Estimated by a model fitted to DFT

At the ML-r2SCAN+rVV10 level, tetragonal PdHg(101) with an orthorhombic Cu₃Ge(001) overlayer shows a work of separation of 2.24 J/m2.
According to ML-r2SCAN+rVV10, hexagonal Nb₂GaC(101̄0) with a monoclinic Pt₅Se₄(001) overlayer has a work of separation of 1.68 J/m2.
At the ML-r2SCAN+rVV10 level, P4/nmm LaCuOS(001) on P-4m2 InGaP2(112) [zincblende (110)] shows a work of separation of 1.12 J/m2.
According to ML-r2SCAN+rVV10, columbite-type CaNb₂O₆(100) with a rhombohedral perovskite LaCuO₃(011̄2) overlayer (remark: this method failed a lab check: work of separation) has a work of separation of 1.37 J/m2.
At the ML-r2SCAN+rVV10 level, CsCl-type TbMg(100) with a hexagonal Ru(0001) overlayer shows a work of separation of 3.72 J/m2.
According to ML-r2SCAN+rVV10, CuAu(101)/Zr-terminated SrZrO₃(010) (remark: this method failed a lab check: a work of adhesion's change between two substrates) has a work of separation of 1.08 J/m2.
At the ML-r2SCAN+rVV10 level, C49 ZrSi₂(021) with a tetragonal NbPd₃(101) overlayer shows a work of separation of 3.95 J/m2.
At the ML-r2SCAN+rVV10 level, cubic ThO₂(111) with a hexagonal WB₂(0001) overlayer (remark: this method failed a lab check: work of separation) shows a work of separation of 1.61 J/m2.
According to ML-r2SCAN+rVV10, post-perovskite CaPtO₃(110) with a P-Ti₃AlC(100) overlayer (remark: this method failed a lab check: work of separation) has a work of separation of 5.42 J/m2.
According to ML-r2SCAN+rVV10, rhombohedral RbSmO₂(0001) with a B2 NdZn(110) overlayer (remark: this method failed a lab check: work of separation) has a work of separation of 0.29 J/m2.
According to ML-r2SCAN+rVV10, CuAu(101) on Ti-ended CaTiO3(010) (orthorhombic perovskite structure) (remark: this method failed a lab check: a work of adhesion's change between two substrates) has a work of separation of 0.92 J/m2.
At the ML-r2SCAN+rVV10 level, cubic PdCu₃(110) with a hexagonal ZrNi₃(0001) overlayer shows a work of separation of 3.56 J/m2.